Estimated by a model fitted to DFT

Crystal	Functional	Work of separation [J/m²]
Pm$\bar{3}$m LaZn(110)/I4$_{1}$md TaAs(103) interface	estimated r2SCAN+rVV10	2.2